Machine-learning estimates, not calculations

| compound | functional | remark | work of separation W_sep [J/m^2] |
|---|---|---|---|
| Pt(111) on top of KBr(001) | estimated r2SCAN+rVV10 | this method failed a lab check: a work of adhesion's change between two substrates | 0.61 |
| tetragonal MoO2(101)/monoclinic Sr2Ru3O10(100) junction | estimated r2SCAN+rVV10 | - | 1.69 |
| tetragonal ZnCN2(110)/trigonal Mg3Nb6O11(0001) junction | estimated r2SCAN+rVV10 | - | 1.25 |
| face-centered cubic Al(111)/cubic BeS(110) junction | estimated r2SCAN+rVV10 | this method failed a lab check: work of separation | 0.35 |
| P-Ti3AlC(100)/cubic LuRh2(100) junction | estimated r2SCAN+rVV10 | - | 3.95 |
| tetragonal Ti5Te4(110)/rhombohedral NiS(11-20) junction | estimated r2SCAN+rVV10 | - | 0.84 |
| cubic GeTe(111)/cubic Cs2PtCl6(111) junction | estimated r2SCAN+rVV10 | - | 0.25 |
| cubic LaPt2(110)/orthorhombic LaRh(001) junction | estimated r2SCAN+rVV10 | - | 2.57 |
| cubic CaTe(100)/cubic CsHgF3(100) junction | estimated r2SCAN+rVV10 | - | 1.61 |
| tetragonal CuInSe2(101)/tetragonal CdZnTe2(100) [zincblende (110)] junction | estimated r2SCAN+rVV10 | - | 0.52 |
| SiC(110) [F-43m]/hexagonal NaO(10-10) junction | estimated r2SCAN+rVV10 | - | 1.99 |
| 3C-Ag(110)/monoclinic Ba2TiO4(001) junction | estimated r2SCAN+rVV10 | this method failed a lab check: work of separation | 0.67 |
| orthorhombic CoB(110)/tetragonal Bi2OS2(001) junction | estimated r2SCAN+rVV10 | this method failed a lab check: work of separation | 1.2 |
| tetragonal Zr2Ni(101)/A15 Nb3Au(100) junction | estimated r2SCAN+rVV10 | - | 3.97 |
| cubic ZrC(100)/rhombohedral Ni3Se2(10-11) junction | estimated r2SCAN+rVV10 | - | 1.57 |
| orthorhombic Nb2C(100)/cubic ScPt(110) junction | estimated r2SCAN+rVV10 | - | 2.71 |
| cubic RuS2(100)/tetragonal Cu2WS4(001) junction | estimated r2SCAN+rVV10 | - | 0.82 |
| Cu3Au-type HfIr3(100)/γ-Ni(110) junction | estimated r2SCAN+rVV10 | - | 4.72 |
| Pm-3m CsPbCl3(110) on P21/m Bi2In4S9(100) | estimated r2SCAN+rVV10 | - | 0.26 |
| Im-3m Ta(111) on Fm-3m ZrN(100) | estimated r2SCAN+rVV10 | - | 3.17 |
| hexagonal close-packed Os(10-10)/orthorhombic Sb2Se3(101) junction | estimated r2SCAN+rVV10 | this method failed a lab check: work of separation | 1.99 |
| cubic PbTiO3(110)/tetragonal KInTe2(211) junction | estimated r2SCAN+rVV10 | - | 0.62 |
| Fdd2 Ba3P4(010) on P63mc CdBr2(0001) [4H polytype] | estimated r2SCAN+rVV10 | - | 0.36 |
| cubic CdSe(100)/monoclinic Cu2SiS3(010) junction | estimated r2SCAN+rVV10 | - | 0.3 |
| Fe(110) on top of BaWO4(001) | estimated r2SCAN+rVV10 | this method failed a lab check: a work of adhesion's change between two substrates | 1.07 |
| rhombohedral perovskite LaCuO3(10-14)/orthorhombic TlF(100) junction | estimated r2SCAN+rVV10 | this method failed a lab check: work of separation | 0.49 |
| P4/mmm FeNi(101) on I-42d CuAlS2(101) | estimated r2SCAN+rVV10 | this method failed a lab check: work of separation | 1.66 |
| K(110) on top of CaMoO4(001) | estimated r2SCAN+rVV10 | this method failed a lab check: a work of adhesion's change between two substrates | 0.64 |
| I4/mcm Cr5B3(101) on C2/m Al2O3(100) | estimated r2SCAN+rVV10 | this method failed a lab check: work of separation | 1.33 |
| Cmmm CdUO4(010) on I23 Bi12SiO20(100) | estimated r2SCAN+rVV10 | - | 0.65 |
| orthorhombic YFeO3(001)/orthorhombic GeSe(001) junction | estimated r2SCAN+rVV10 | - | 0.73 |
| cubic Ge(100)/stannite-type Cu2CdSnTe4(001) junction | estimated r2SCAN+rVV10 | - | 0.98 |